ML-r2SCAN+U predicts that Mn<sub>3</sub>AlLa<sub>4</sub>O<sub>12</sub> (space group P-1) has a DOS spin polarization at E<sub>F</sub> of 100 %.